# Properties predicted by machine learning

formula & symmetry & system & method & remark & result \\
\hline
La$_{3}$CoSe$_{2}$ & P$\bar{3}$m1 & (10$\bar{1}$5) slab & ML-r²SCAN & - & E$_{vac}$ − E$_{F}$ 2.7 eV \\
TiN(001) on Li2CO3(001) (zabuyelite structure) & - & - & ML-r2SCAN+rVV10 & this method failed a lab check & separation work 0.5 J m-2 \\
RbH$_{4}$Cl & Pmmn & - & ML-r²SCAN & - & E$_{form}$ -0.7 eV/atom \\
interface of germanium with Al$_{0.0625}$Ga$_{0.9375}$As$_{0.75}$Sb$_{0.25}$ (substrate: Ge(001)) & - & - & ML-HSE06 + SOC & this method failed a lab check & hole barrier from the first layer into the second layer 0.2 eV \\
I41/amd Mo2N(001) on Fd-3m C(100) & - & - & ML-r2SCAN+rVV10 & this method failed a lab check & ideal work of separation (W$_{sep}$) 4.3 J m-2 \\
WMnFeGa & F$\bar{4}$3m & - & ML-r²SCAN & - & shear elastic modulus 109 GPa \\
NaSrP$_{3}$O$_{9}$ & P$\bar{1}$ & - & ML-r²SCAN & - & shear elastic modulus 29 GPa \\
RaSr$_{2}$S$_{3}$ & P$\bar{3}$m1 & (0001) slab & ML-r²SCAN & - & VBM depth below vacuum 2.8 eV \\
LiSmIn$_{3}$Ga$_{3}$Bi$_{8}$ & I$\bar{4}$2d & - & ML-PBEsol & - & bulk modulus K 40 GPa \\
ordered MgSe$_{0.5}$S$_{0.5}$ & P6$_{3}$/mmc & - & ML-r²SCAN & - & predicted band gap E$_{g}$ 2.9 eV \\
Zn2GeSe3 & P-1 & temperature: 300 & ML-r²SCAN & - & directionally averaged lattice thermal conductivity κ$_{l}$ at room temperature for a monoisotopic composition (Peierls–Boltzmann equation, r2SCAN) 2.2 W/(m K) \\
V4As3 on CdZnTe2(110) & - & - & ML-r²SCAN & - & interface energy 1.1 J m-2 \\